Estimates from a network trained on simulations for known or invented materials (not simulated directly)

[ML-r²SCAN] Co4Ni13Nd4 (Cmmm, #65): imaginary part of the dielectric constant due to interband transitions at 0.75 eV = 60
[ML-r²SCAN] BaSc2 (R-3m, #166): imaginary part of the dielectric constant due to interband transitions at 0.75 eV = 39
[ML-r²SCAN] Au3Co2 (P-3m1): imaginary part of the dielectric constant due to interband transitions at 0.75 eV = 60
[ML-r²SCAN] CaNd2Zr3As3 (P63/mmc): imaginary part of the dielectric constant due to interband transitions at 0.75 eV = 31
[ML-r²SCAN] Lu9MoPdO6 (Cmmm): imaginary part of the dielectric constant due to interband transitions at 0.75 eV = 25
[ML-r²SCAN] Sr2Ir3ZnPt4 (P-4m2): imaginary part of the dielectric constant due to interband transitions at 0.75 eV = 51
[ML-r²SCAN] AlNi2Sr2 (Fdd2, #43): imaginary part of the dielectric constant due to interband transitions at 0.75 eV = 47
[ML-r²SCAN] AlGa3Sc6 (P21/m, #11): imaginary part of the dielectric constant due to interband transitions at 0.75 eV = 40
[ML-r²SCAN] GaPd4La2Ge3 (P-62m, #189): imaginary part of the dielectric constant due to interband transitions at 0.75 eV = 45
[ML-r²SCAN] Al2Fe3Hf3Si (P-62m, #189): imaginary part of the dielectric constant due to interband transitions at 0.75 eV = 40
[ML-r²SCAN] Ga3InAg4Ca2 (P-4m2, #115): imaginary part of the dielectric constant due to interband transitions at 0.75 eV = 39
[ML-r²SCAN] Ir6TiZr5 (C2/m, #12): imaginary part of the dielectric constant due to interband transitions at 0.75 eV = 36
[ML-r²SCAN] MgSc2 (I4/mmm, #139): imaginary part of the dielectric constant due to interband transitions at 0.75 eV = 37
[ML-r²SCAN] Cr14Zn17AlZr7Ba2 (Cmcm, #63): imaginary part of the dielectric constant due to interband transitions at 0.75 eV = 36
[ML-r²SCAN] YPtGe (I41md): imaginary part of the dielectric constant due to interband transitions at 0.75 eV = 36
[ML-r²SCAN] AlY (Cmcm, #63): imaginary part of the dielectric constant due to interband transitions at 0.75 eV = 34